Output of a DFT surrogate (not simulated directly)

| Compound | Space group | Method | Hole mass [m_e] |
|---|---|---|---|
| CsAuF4 | I4/mcm | ML-DFT-r2SCAN | 7.4 |
| Al(C2N3)(CN2) | P1 | ML-r²SCAN+rVV10 | 1.77 |
| Sr2CaBi2 | P-3m1 | ML-r²SCAN+rVV10 | 0.282 |
| Cs6LiInTe8 | P6_3/mmc | ML-r²SCAN+rVV10 | 2.33 |
| InTiO3 | C2 | ML-r²SCAN+U | 2.47 |
| MgGaAlSiN4 | Pc | ML-r²SCAN+rVV10 | 1.85 |
| Co3Mn2O8 | Imm2 | ML-r²SCAN+U | 4.5 |
| ordered Ba1.5Sr0.5Cu2OF6 | C2/c | ML-DFT-r2SCAN | 5.1 |